Rough figures, taken from calculations and perturbed at random

alpha-Al2O3 (space group R-3c), substitutional C on the O site directly beside one Ti atom in place of a host Al atom by approximate HSE06 (remark: C_O–Ti_Al(+5) may not be converged; C_O–Ti_Al(+4) may not be converged) → +5/+4 thermodynamic level (from VBM) 0.54 eV